Machine-learning estimates, not calculations

formula  functional  remark  work of separation [J m-2]
orthorhombic PdF4(110) on a trigonal Ge2As2Te5(0001) substrate  ML-estimated r2SCAN+rVV10  -  0.95
hexagonal Os(10-10) on a hexagonal Ti(0001) substrate  ML-estimated r2SCAN+rVV10  -  6.2
Pbcn W2C(101) on I41/amd LuVO4(100)  ML-estimated r2SCAN+rVV10  this method failed a lab check: work of separation  1.82
cubic Ta3Al2C(100) on an orthorhombic CdUO4(010) substrate  ML-estimated r2SCAN+rVV10  this method failed a lab check: work of separation  2.71
hexagonal Dy(10-11) on a hexagonal CrSb(10-10) substrate  ML-estimated r2SCAN+rVV10  -  2.46
P63/mmc Sr(10-10) on Cmcm BaPd(010)  ML-estimated r2SCAN+rVV10  -  0.68
tetragonal MnPt(101) on a cubic LiF(100) substrate  ML-estimated r2SCAN+rVV10  this method failed a lab check: work of separation  0.48
orthorhombic ZnCl2(100) on a monoclinic BiVO4(110) substrate  ML-estimated r2SCAN+rVV10  -  0.67
Pd(111) on TaN(001) (rock salt structure)  ML-estimated r2SCAN+rVV10  this method has passed no lab check, and failed one on pairs that react  3.83
cubic CoAl(110) on a cubic Mo(110) substrate  ML-estimated r2SCAN+rVV10  -  4.94
cubic TiN(100) on a cubic HfW2(100) substrate  ML-estimated r2SCAN+rVV10  -  2.69
Fm-3m Pt(100) on Fm-3m SrF2(111)  ML-estimated r2SCAN+rVV10  this method failed a lab check: work of separation  0.59
rhombohedral MoS2(0001) on a hexagonal CaAgAs(10-10) substrate  ML-estimated r2SCAN+rVV10  -  0.65
cubic CdS(110) on a tetragonal ZnSnP2(101) substrate  ML-estimated r2SCAN+rVV10  -  0.85
rhombohedral Sr3V2O8(01-12) on a cubic KF(100) substrate  ML-estimated r2SCAN+rVV10  -  0.49
Fddd Ag2SeO4(001) on P-3m1 Mg3Nb6O11(0001)  ML-estimated r2SCAN+rVV10  -  1.56